Estimates, from a fitted model

# ML-estimated room-temperature thermal conductivity [W/(m K)]; ML-estimated Debye temperature [K]
ZnCu$_2$Nb$_2$O$_8$: 2.12 409
Cs2HfBr6: 0.54 122
Y3FeCl2O5: 3.93 388
LiY0.99Er0.01F4: 5.6 429
GaPSe3: 1.82 187
KSrPd2F11: 1.05 245
SrHCl$_{0.94}$Br$_{0.06}$: 1.71 302
Cu$_{0.88}$Ag$_{0.1}$In$_{0.8}$Sb$_{0.2}$Te$_2$: 1.35 185
lead tin sulfide Pb$_{0.4}$Sn$_{0.6}$S: 0.54 206
copper cobalt tin sulfide CuCo$_{0.2}$Sn$_{1.8}$S$_4$: 1.28 273
ErCu3S4: 7.0 270
sodium gallium sulfide NaGaS$_2$: 3.50 265
CoPSe$_3$: 5.2 197
SnSe$_{0.96}$S$_{0.04}$ (Pnma, No. 62): 1.34 190
rubidium palladium antimonide RbPdSb (F$\bar{4}$3m, No. 216): 14.8 152
cadmium beryllium selenide Cd$_{0.99}$Be$_{0.01}$Se: 5.3 182
gadolinium indium cobalt sulfide Gd$_3$InCoS$_7$: 1.13 266
SiAg$_3$BO$_5$: 1.38 296
Ag$_8$SiSe$_6$ (Pna2$_1$, No. 33): 0.242 151
vanadium nickel antimonide VNiSb: 5.1 316
copper hydride CuH$_2$: 5.9 412
Zr2Mg3S7: 1.93 352
Al0.03In0.97Sb: 7.2 206
Rb$_2$GeTeO$_6$: 2.56 341